## Au(001) on HfSi(210) (FeB structure)
ML-r²SCAN+rVV10 results
remark: this method failed a lab check
work of separation: 2.82 J/m²

## Zn(0001) bonded to LiF(001)
ML-r²SCAN+rVV10 results
remark: this method failed a lab check
work of separation: 0.28 J/m²

## Be(0001) bonded to PbF2(111)
ML-r²SCAN+rVV10 results
remark: this method failed a lab check
work of separation: 0.69 J/m²

## Ni(001) bonded to WB(112)
ML-r²SCAN+rVV10 results
remark: this method failed a lab check
work of separation: 4.70 J/m²

## CoAl(110) bonded to ScB2(10−11)
ML-r²SCAN+rVV10 results
remark: this method failed a lab check
work of separation: 3.31 J/m²

## Os(0001) on Pd-ended PdCoO2(0001) (delafossite structure)
ML-r²SCAN+rVV10 results
remark: this method failed a lab check
work of separation: 5.34 J/m²

## Rh(111) bonded to corundum-structured Ga2O3(01−12)
ML-r²SCAN+rVV10 results
remark: this method failed a lab check
work of separation: 1.87 J/m²

## CoAl(110) bonded to Ta2O5(110)
ML-r²SCAN+rVV10 results
remark: this method failed a lab check
work of separation: 1.21 J/m²

## Tl(0001) bonded to CaZrO3(001)
ML-r²SCAN+rVV10 results
remark: this method failed a lab check
work of separation: 0.55 J/m²

## Pt(001) on Nb-ended NbB2(0001) (aluminium diboride structure)
ML-r²SCAN+rVV10 results
remark: this method failed a lab check
work of separation: 6.18 J/m²

## Mg(0001) bonded to Li2O(110)
ML-r²SCAN+rVV10 results
remark: this method failed a lab check
work of separation: 0.80 J/m²

## Sb(0001) bonded to BiOCl(001)
ML-r²SCAN+rVV10 results
remark: this method failed a lab check
work of separation: 0.26 J/m²

## Ru(0001) bonded to KCl(001)
ML-r²SCAN+rVV10 results
remark: this method failed a lab check
work of separation: 0.47 J/m²

## Rh(111) bonded to Si-ended Ti3SiC2(0001)
ML-r²SCAN+rVV10 results
remark: this method failed a lab check
work of separation: 4.99 J/m²

## TiN(001) on MoSi2(001) (molybdenum disilicide structure)
ML-r²SCAN+rVV10 results
remark: this method failed a lab check
work of separation: 1.86 J/m²

## V(110) bonded to corundum-structured In2O3(0001)
ML-r²SCAN+rVV10 results
remark: this method failed a lab check
work of separation: 3.09 J/m²

## Ni(001) bonded to TaN-ended Ta2N(−12−11)
ML-r²SCAN+rVV10 results
remark: this method failed a lab check
work of separation: 4.57 J/m²

## Nb(110) on C-ended WC(0001) (tungsten carbide structure)
ML-r²SCAN+rVV10 results
remark: this method failed a lab check
work of separation: 6.59 J/m²

## Pt(111) bonded to B-ended TiB2(0001)
ML-r²SCAN+rVV10 results
remark: this method failed a lab check
work of separation: 4.39 J/m²

## Cd(0001) bonded to BeAl2O4(101)
ML-r²SCAN+rVV10 results
remark: this method failed a lab check
work of separation: 0.67 J/m²

## Ca(111) bonded to ZnWO4(010)
ML-r²SCAN+rVV10 results
remark: this method failed a lab check
work of separation: 1.98 J/m²

## Os(0001) bonded to Si-ended W5Si3(110)
ML-r²SCAN+rVV10 results
remark: this method failed a lab check
work of separation: 4.40 J/m²

## CuAu(101) on Mo-ended Mo3Si(110) (A15 structure)
ML-r²SCAN+rVV10 results
remark: this method failed a lab check
work of separation: 3.52 J/m²

## Pt3Sn(111) on CaMoO4(001) (scheelite structure)
ML-r²SCAN+rVV10 results
remark: this method failed a lab check
work of separation: 0.55 J/m²